Surrogate-model predictions

Co(0001) in contact with VSi2(11−21) / ML-r²SCAN+rVV10 (remark: this method has passed no lab check, and failed one on pairs that react) / interface separation energy: 4.6 J m⁻²
RbAu(110)/CoCr2O4(110) interface / ML-r²SCAN+rVV10 / work of separation per unit area: 1.3 J m⁻²
Fd-3m LaPt2(110) on P63/mmc Nb2GaC(0001) / ML-r²SCAN+rVV10 / work of separation per unit area: 4.1 J m⁻²
TaRu(111)/TiAlN2(001) [rock salt (100)] interface / ML-r²SCAN+rVV10 / work of separation per unit area: 3.4 J m⁻²